Source of all values: a machine-learned model estimating the named method's output, not calculations or measurements. Some random noise has been added.

Density functional theory with surrogate HSE06 puts the binding energy (positive means attraction) for neutral pair from neutral constituents for gallium-site tantalum paired with indium-site vanadium in CuAu-I ordered In<sub>0.5</sub>Ga<sub>0.5</sub>As (P-4m2, an ordered alloy) at 0.8 eV.
The surrogate HSE06 value of the Eb for neutral pair from neutral constituents (positive = bound) for a Ru atom occupying a Ca lattice site neighboring a Cu interstitial (Ru_{Ca}–Cu_{i}) in CaF2 (Fm-3m, #225) is 1.1 eV.
Within the surrogate HSE06 approximation, the binding energy (neutral pair from neutral constituents, positive = bound) for Bi on O's site next to interstitial Na in rutile SnO2 (P42/mnm) takes the value about 0.3 eV.
Evaluating the binding energy (positive if they attract) (between neutral defects) for a complex of a substitutional cobalt impurity at the scandium site and a substitutional tellurium impurity at the oxygen site (Co(Sc)–Te(O)) in C-type Sc₂O₃ with surrogate HSE06 gives about 2.5 eV.
The surrogate HSE06 prediction for the binding energy (positive if they attract) (between neutral defects) of the Na–Cu complex (Na_i–Cu_Zr) in monoclinic zirconium(IV) oxide is 4.65 eV.
System: a nearest-neighbor Nb_Hf–W_i pair in HfO2 (hafnium oxide) (No. 29); functional: surrogate HSE06; binding energy (positive means attraction) for neutral defects: 1.2 eV.
For interstitial Sc next to interstitial Zn in hexagonal La2O3 (P-3m1), the surrogate HSE06 binding energy (positive if they attract) (between neutral defects) is about 0.99 eV.
Checked the surrogate HSE06 pairing energy (neutral defects, > 0 is attractive) for S on Sb's site next to interstitial Ag in zinc-blende GaSb (F-43m) and got about 0.7 eV.
The surrogate HSE06 prediction for the binding energy (positive if they attract) (between neutral defects) of the As-Nb pair (AsO–NbTi) in anatase (TiO2) is 1.5 eV.
For a vacancy of Si next to Ag on Si's site in beta-Si3N4 (P63/m), the association energy (positive if bound) for neutral pair from neutral constituents at the surrogate HSE06 level of theory is about 3.87 eV.
